{"formula": "Ti₅Zn₄Al intermetallic", "sg": "P4/mmm", "xc": "ML-r2SCAN", "longitudinal sound speed [km/s]": 6.1}
{"formula": "Si₃SbBr", "sg": "P3m1", "xc": "ML-r2SCAN", "longitudinal sound speed [km/s]": 3.9}
{"formula": "indium arsenide (In₂As)", "sg": "P4/nmm", "xc": "ML-r2SCAN", "longitudinal sound speed [km/s]": 3.3}
{"formula": "Ba₂MgAg₃Sn₄ intermetallic", "sg": "P-4m2", "xc": "ML-r2SCAN", "longitudinal sound speed [km/s]": 3.5}
{"formula": "Ti₃Co₂Sr intermetallic", "sg": "P4/mmm", "xc": "ML-r2SCAN", "longitudinal sound speed [km/s]": 5.2}
{"formula": "Mg₁₇Cr₂CuAgAu", "sg": "Amm2", "xc": "ML-r2SCAN", "longitudinal sound speed [km/s]": 5.1}
{"formula": "Sr13Sc3Au6N4", "sg": "P-1", "xc": "ML-r2SCAN", "longitudinal sound speed [km/s]": 3.3}
{"formula": "CsLi3Fe(C2O4)3", "sg": "C2/c", "xc": "ML-r2SCAN+U", "longitudinal sound speed [km/s]": 4.0}
{"formula": "Zr4Ir3Ni", "sg": "Pm", "xc": "ML-r2SCAN", "longitudinal sound speed [km/s]": 4.5}
{"formula": "Ba₇Pd₄Pt₂Rh₃ intermetallic", "sg": "R3", "xc": "ML-r2SCAN", "longitudinal sound speed [km/s]": 3.1}
{"formula": "La₂Al₃Sn intermetallic", "sg": "Pmm2", "xc": "ML-r2SCAN", "longitudinal sound speed [km/s]": 5.1}
{"formula": "CaGe3Se4", "sg": "Pm", "xc": "ML-r2SCAN+rVV10", "longitudinal sound speed [km/s]": 3.7}
{"formula": "La₂Hf₂TeAs", "sg": "I4mm", "xc": "ML-r2SCAN+rVV10", "longitudinal sound speed [km/s]": 4.0}
{"formula": "Ti4IrPd", "sg": "P4/mmm", "xc": "ML-r2SCAN", "longitudinal sound speed [km/s]": 5.6}
{"formula": "yttrium vanadium tungsten iodide (Y₂V₂W₃I₂₂)", "sg": "Pmmn", "xc": "ML-r2SCAN+U+rVV10", "longitudinal sound speed [km/s]": 2.1}
{"formula": "Sr6Pd2Zn", "sg": "P-31m", "xc": "ML-r2SCAN", "longitudinal sound speed [km/s]": 3.0}
{"formula": "BaSnTeSe", "sg": "Pmm2", "xc": "ML-r2SCAN+rVV10", "longitudinal sound speed [km/s]": 3.3}
{"formula": "Zr2Sc5AuB2", "sg": "P4/mbm", "xc": "ML-r2SCAN", "longitudinal sound speed [km/s]": 5.4}
{"formula": "La₃Cr₁₅Co₂Cu₃Ru", "sg": "P-3m1", "xc": "ML-r2SCAN", "longitudinal sound speed [km/s]": 4.6}
{"formula": "Cd2SnGeBr4", "sg": "I-4", "xc": "ML-r2SCAN+rVV10", "longitudinal sound speed [km/s]": 2.5}
{"formula": "CaZn2P4", "sg": "Fddd", "xc": "ML-r2SCAN", "longitudinal sound speed [km/s]": 5.7}
{"formula": "SrCaSi4", "sg": "Imm2", "xc": "ML-r2SCAN", "longitudinal sound speed [km/s]": 6.1}
{"formula": "yttrium chromium tin oxide (YCrSnO₅)", "sg": "Pbam", "xc": "ML-r2SCAN+U", "longitudinal sound speed [km/s]": 6.9}
{"formula": "tin niobium sulfide (SnNbS₄)", "sg": "I-42d", "xc": "ML-r2SCAN+rVV10", "longitudinal sound speed [km/s]": 4.0}
{"formula": "Zr₆Ti₆InPt₂PbAu₂", "sg": "P-43m", "xc": "ML-r2SCAN", "longitudinal sound speed [km/s]": 4.8}
{"formula": "ordered Ba₀.₅Sr₀.₅Se₀.₅S₀.₅", "sg": "P2₁", "xc": "ML-r2SCAN+rVV10", "longitudinal sound speed [km/s]": 4.3}
{"formula": "yttrium zinc sulfide (Y₂Zn₂S₅)", "sg": "P-4m2", "xc": "ML-r2SCAN+rVV10", "longitudinal sound speed [km/s]": 5.5}
{"formula": "europium magnesium arsenide (EuMg₂As₂)", "sg": "P-3m1", "xc": "ML-r2SCAN+rVV10", "longitudinal sound speed [km/s]": 4.8}
{"formula": "ordered SrPt₂Ge₀.₅Si₁.₅", "sg": "P-4m2", "xc": "ML-r2SCAN", "longitudinal sound speed [km/s]": 4.2}
{"formula": "Na₁₆Ba₆Li intermetallic", "sg": "Im-3m", "xc": "ML-r2SCAN", "longitudinal sound speed [km/s]": 2.7}
{"formula": "Ca₂Zn₄ONi₄", "sg": "Fmmm", "xc": "ML-r2SCAN", "longitudinal sound speed [km/s]": 5.1}
{"formula": "Ca4GaC2Sb", "sg": "P-6m2", "xc": "ML-r2SCAN", "longitudinal sound speed [km/s]": 5.1}